| compound | symmetry | theory | predicted bandgap [eV] |
|---|---|---|---|
| orthorhombic FrLiNa₄P₂ | Pmmn, orthorhombic | ML-G0W0 with spin-orbit coupling | 1.37 |